Q: What does ML-HSE06 on a learned potential's paths give for migration of the O vacancy in SrY3Cr4Bi3O16 (I4/mmm) (ion charge: -2, path: the easiest)?
A: The migration energy ΔEm is 0.59 eV.

Task: estimate the ML-DD-RSH-CAM result for a substitutional Al impurity at the Mg site (Al_Mg) in RbMgF3 (P6_3/mmc) (remark: further charges may be stable).
Answer: (0/1+) level relative to the valence band maximum 8.97 eV

Q: What does ML-r²SCAN give for the (110) Rh2IrZn5 surface (I4/mmm)?
A: The work function Φ is 4.53 eV.

Q: What does ML-r2SCAN+rVV10 give for n = 3 Ruddlesden-Popper Ca4Ti3O10?
A: The formation enthalpy is -3.50 eV per atom.